Values estimated by a neural network (not first-principles results):

Task: estimate the ML-r2SCAN+rVV10 with HSE06 band edges result for Pnma Ca2SiO4(100) on P-3m1 SrMg2N2(0001).
Answer: valence offset (film less substrate) -3.22 eV

Task: estimate the ML-r2SCAN+rVV10 with HSE06 band edges result for a PrN(100)/Sr3Ti2O7(001) stack (remark: 4f levels left out).
Answer: valence offset (film less substrate) 2.23 eV

Q: What does ML-r2SCAN+rVV10 with HSE06 band edges give for a HfGeO4(001)/triclinic HfZrO4(110) [baddeleyite (110)] stack?
A: The valence offset (film less substrate) is -0.92 eV.

Q: What does ML-r2SCAN+rVV10 with HSE06 band edges give for a Li3As(10-10)/InP(100) stack?
A: The valence offset (film less substrate) is 0.43 eV.

Q: What does ML-r2SCAN+rVV10 with HSE06 band edges give for a Cs2S(001)/Rb2HgO2(001) stack?
A: The valence offset (film less substrate) is 1.33 eV.

Task: estimate the ML-r2SCAN+rVV10 with HSE06 band edges result for a BaF2(111)/Y6WO12(11-20) stack.
Answer: valence offset (film less substrate) -3.42 eV

Task: estimate the ML-r2SCAN+rVV10 with HSE06 band edges result for a Li2Te(111)/InGaAs2(100) [zincblende (110)] stack.
Answer: valence offset (film less substrate) -0.62 eV

Q: What does ML-r2SCAN+rVV10 with HSE06 band edges give for Pnma BiF3(100) on P63/mmc WS2(0001)?
A: The valence offset (film less substrate) is -3.55 eV.

Q: What does ML-r2SCAN+rVV10 with HSE06 band edges give for a RbSmO2(0001)/monoclinic BiVO4(010) stack (remark: 4f levels left out)?
A: The valence offset (film less substrate) is 2.31 eV.

Q: What does ML-r2SCAN+rVV10 with HSE06 band edges give for a Sr3V2O8(0001)/MgPdF6(01-12) stack?
A: The valence offset (film less substrate) is 2.87 eV.

Q: What does ML-r2SCAN+rVV10 with HSE06 band edges give for a Cu2O(110)/MgGeP2(001) stack?
A: The valence offset (film less substrate) is -0.13 eV.

Q: What does ML-r2SCAN+rVV10 with HSE06 band edges give for a RbH(100)/GaAs(110) stack?
A: The valence offset (film less substrate) is 0.38 eV.

Q: What does ML-r2SCAN+rVV10 with HSE06 band edges give for P21/m ZrSe3(001) on Cmc21 HfGeTe4(010), fit 2?
A: The valence offset (film less substrate) is -0.83 eV.

Q: What does ML-r2SCAN+rVV10 with HSE06 band edges give for a Ca2GeO4(100)/LaYO3(001) stack?
A: The valence offset (film less substrate) is -1.14 eV.

Task: estimate the ML-r2SCAN+rVV10 with HSE06 band edges result for F-43m AlSb(110) on R3m Sb2TeSe2(0001).
Answer: valence offset (film less substrate) 0.33 eV

Task: estimate the ML-r2SCAN+rVV10 with HSE06 band edges result for a Ba3W2O9(11-20)/SiO2(001) [P43212] stack.
Answer: valence offset (film less substrate) 1.86 eV